Estimates, from a fitted model

Each compound, then its ML-estimated fundamental gap [eV]
Y3AgSe4S | 2.03
cesium zirconium oxide Cs₂ZrO₃ (#62) | 4.97
Sb₆In₃S₁₃F₉ | 2.31
mercury oxide Hg₃O₄ | 1.96
Fe2.69Al0.1568V0.0032O4 | 2.17
calcium tungsten nitride Ca₃WN₄ | 2.79
lithium titanium thallium telluride Li₃TiTlTe₄ | 1.44
thallium copper iron selenide TlCu₁.₆Fe₀.₄Se₂ | 0.70
rubidium bismuth cadmium chloride Rb₄Bi₂CdCl₁₂ (#166) | 3.18
Si₃Mn₀.₀₂Os₁.₉₈ | 0.90
Ho₂O₂(TiN₂) | 1.92
Ag₃MoClO₄ | 2.90
iron bismuth bromide FeBiBr₆ | 1.70
neodymium barium iridium oxide Nd₂BaIrO₆ | 0.63
rubidium mercury telluride Rb₂Hg₂Te₃ | 1.68
Ta₁₁(CoO₆)₅ | 3.15